Estimated by a model fitted to DFT

| Compound | Space group | System | Theory | Remark | Result |
|---|---|---|---|---|---|
| HfO2 | Pca21 | Cu migration by the interstitial mechanism, polar orthorhombic, charge 0 | estimated HSE06 | - | migration barrier 1.23 eV |
| MgO | Fm-3m | Fe on Mg's site next to Ti on Mg's site | ML-estimated HSE06 | - | binding energy of the complex (Fe_Mg⁺¹ + Ti_Mg⁺² ⇌ (Fe_Mg–Ti_Mg)⁺³, positive means attraction) -0.79 eV |
| zinc-blende ZnSe | F-43m | interstitial indium diffusion, q=+3 | ML-r²SCAN | - | migration barrier 1.27 eV |
| zinc-blende CdTe | F-43m | S on Te's site next to a vacancy of Te | estimated HSE06 | shallow levels aren't counted | (0/+2) defect level above the top of the valence band 1.09 eV |
| zinc-blende SiGe | F-43m | arsenic–gold defect pair (As_Si–Au_Ge), ordered alloy | ML-estimated HSE06 | - | binding energy of the complex (As_Si⁺¹ + Au_Ge⁻¹ ⇌ (As_Si–Au_Ge)⁰, positive means attraction) 0.85 eV |
| c-Si | - | nitrogen–sodium defect pair (Nᵢ–Naᵢ) | surrogate HSE06 | - | binding energy of the complex (Nᵢ⁻¹ + Naᵢ⁺¹ ⇌ (Nᵢ–Naᵢ)⁰, positive means attraction) 1.2 eV |
| monoclinic HfZrO₄ | Pc | rhenium–silicon defect pair (Re_Hf–Si_Zr), ordered alloy | estimated HSE06 | - | binding energy of the complex (Re_Hf⁻³ + Si_Zr⁻² ⇌ (Re_Hf–Si_Zr)⁻⁵, positive means attraction) -0.44 eV |
| quartz (SiO₂) | P3₂21 | aluminum–chromium defect pair (Al_Si–Crᵢ) | ML-HSE06 | shallow levels aren't counted | (0/+1) defect level above the top of the valence band 3.84 eV |
| fluorite CaF₂ | - | oxygen–vacancy defect pair (O_F–V_F) | surrogate HSE06 | shallow levels aren't counted | (0/+1) defect level above the top of the valence band 3.37 eV |
| monoclinic ZrO₂ | P2₁/c | carbon–chlorine defect pair (C_Zr–Clᵢ) | ML-HSE06 | - | binding energy of the complex (C_Zr⁻² + Clᵢ⁻¹ ⇌ (C_Zr–Clᵢ)⁻³, positive means attraction) 1.44 eV |
| alpha-Al₂O₃ | R-3c | zirconium–beryllium defect pair (Zr_Al–Beᵢ) | ML-estimated HSE06 | - | binding energy of the complex (Zr_Al⁺¹ + Beᵢ⁰ ⇌ (Zr_Al–Beᵢ)⁺¹, positive means attraction) 1.44 eV |
| 4H-SiC | - | strontium–vacancy defect pair (Sr_C–V_C) | ML-predicted HSE06 | - | binding energy of the complex (neutral pair from neutral constituents, positive means attraction) 3.96 eV |